ZnZr2BN (space group R-3m, rhombohedral)
functional: ML-r²SCAN
compression modulus: 169 GPa

Ga3La4Si5 (space group P2/m, monoclinic)
functional: ML-r²SCAN
compression modulus: 77 GPa

Al6TaCs3Te6Se7 (space group Amm2, orthorhombic)
functional: ML-r2SCAN+rVV10
compression modulus: 17.7 GPa

Pd5Fe3 (space group Im-3m)
functional: ML-r²SCAN
compression modulus: 179 GPa

Au2AgHf (space group Pmmn, orthorhombic)
functional: ML-r²SCAN
compression modulus: 151 GPa

RuV2Si6 (space group C222, orthorhombic)
functional: ML-r²SCAN
compression modulus: 204 GPa

Hg2NiPdO5 (space group Cmc21)
functional: ML-r2SCAN+U
compression modulus: 96 GPa

ZrIrRhNi (space group P4mm, tetragonal)
functional: ML-r²SCAN
compression modulus: 230 GPa